Machine-learning estimates, not calculations

| crystal | method | remark | work of separation [J/m²] |
|---|---|---|---|
| PtF4(010) (Fdd2) on top of MoS2(0001) (R3m) | surrogate r²SCAN+rVV10 | - | 0.4 |
| I4/mmm WSi2(110) on Pm-3m BaMoO3(100) | surrogate r²SCAN+rVV10 | - | 2.33 |
| InSe(0001) (R3m) on top of SnS2(0001) (P-3m1) | surrogate r²SCAN+rVV10 | - | 0.2 |
| Ti5Si3(10-10) (P6_3/mcm) on top of HfZrO4(001) (P-1) [baddeleyite (001)] | surrogate r²SCAN+rVV10 | this method failed a lab check: work of separation | 2.62 |